Estimated by a model fitted to DFT

Crystal  Symmetry  System  Method  E_bind (positive = bound) for Fermi energy at mid-gap [eV]
monoclinic hafnia  P2_1/c  Ba_Hf–Cr_i  ML-estimated HSE  1.43